formula, functional, remark, work of separation [J m-2]
Pnma PtGe(001) on Ia-3 Lu2O3(100), ML-r2SCAN+rVV10, this method failed a lab check, 1.62
CuAl₂(110) (I4/mcm)/VH₂(111) (Fm-3m) interface, ML-r2SCAN+rVV10, this method failed a lab check, 1.87
"LiZnN(110) (F-43m)/Ba₂PdF₆(100) (Cmce) interface, coincidence cell 2", ML-r2SCAN+rVV10, this method failed a lab check, 1.13
Rh(110) (Fm-3m)/Y₂SiO₅(20-1) (C2/c) interface, ML-r2SCAN+rVV10, this method failed a lab check, 1.49